Crystal, Space group, System, Method, Result
Zr2Fe3Ge3Te4Pt3, "P3m1, no. 156", -, ML-DFT-r2SCAN, reflectivity for light of wavelength 633 nm 45.3 %
Zr3ZnAl2N, Fd-3m, -, ML-DFT-r2SCAN, "abs. cross section per particle volume (small sphere in water, 700–1350 nm) 5.08 μm²/μm³"
Sc2Nb2VSiN3, "P21/c, no. 14", -, ML-DFT-r2SCAN, phonon free energy F_ph(298 K) 39 meV atom⁻¹
bcc Li(110)/tetragonal BaWO4(001), -, -, ML-r²SCAN+rVV10, minimum distance across the interface d_min 1.87 Å
HfNb2Mo, "P4/mmm, no. 123", -, ML-DFT-r2SCAN, mean atomic volume 18.3 Å^3/atom
K2CoAs, "Cmcm, no. 63", at T = 300 K, ML-r²SCAN+rVV10, lattice thermal conductivity along the c axis 1.84 W/(m K)
Nb2In4SiO11, "P63/mmc, no. 194", -, ML-r²SCAN with spin–orbit coupling, VB spin splitting 0.00 meV
Ag2TlVO4, "P-42m, no. 111", -, ML-r²SCAN and r²SCAN+rVV10, RI 2.23
Sc9Ir4Pd3, "P21/m, no. 11", -, ML-DFT-r2SCAN, imaginary part of the dielectric constant due to interband transitions at 0.5 eV 68
Ta2Te2S, "P21/m, no. 11", -, ML-DFT-r2SCAN, "abs. cross section per particle volume (small sphere in water, 400–700 nm) 10.0 μm²/μm³"
CaCu2Ga2, I4/mmm, -, ML-DFT-r2SCAN, magnetisation μ_0M 0.032 T
Mn2Ni, Immm, -, ML-DFT-r2SCAN, visible light transmission (VLT) through a 10 nm film 18.4 %